# Neural-network predictions (not simulated directly)

Calculations on MoBiCsSe5 in P21 with ML-r²SCAN, quasi-harmonic to first order yield an average linear CTE at room temperature (r2SCAN) of 23.1 ppm/°C.